Rough figures, taken from calculations and perturbed at random.

In approximate HSE, the migration barrier height along [0 0 1] associated with manganese diffusing interstitially in tetragonal ZrSiO4 (#141, zircon-type, neutral charge state, unpaired electrons: 3) is about 0.20 eV.
Method: approximate r²SCAN; property: band line-up shift (Si0.75Ge0.25 minus Si); structure: Sn in place of Ge or Si at the interface of Si0.75Ge0.25 on Si(110) (1.19×10¹⁴ per cm²) (remark: the alloy is an ordered stand-in); value: about 0.0 eV.
Within the approximate r2SCAN+rVV10 approximation, the ideal work of separation for a PdSb2 (111) (Pa-3)/Ir4Si5 (001) (P21/m) stack takes the value about 2.16 J/m^2.
The entry for an Y_Hf-Sc_Hf pair in monoclinic HfZrO4 (#7, long-range-ordered alloy) records the approximate HSE E_bind (positive means attraction) for Fermi energy at mid-gap as 0.57 eV.
At the approximate r2SCAN+rVV10 with HSE06 band edges level, the conduction band lineup (BiFeO3 measured from CaF2) for BiFeO3 (11-20) (R3c) grown on CaF2 (110) (Fm-3m) is about -2.83 eV.
Our approximate r²SCAN estimate of the energy change on moving the impurity from the main interface site to a substitutional site in the second atomic layer of Ge for a substitutional Pb impurity (Ge or Si site) at the Ge-on-Si(001) interface (1.69×10¹⁴ atoms/cm²) is 0.0 eV.
Density functional theory with approximate PBE0 puts the (0/1−) thermodynamic transition level above the valence band edge for O on F's site in CaF2 (Fm-3m) at about 4.59 eV.
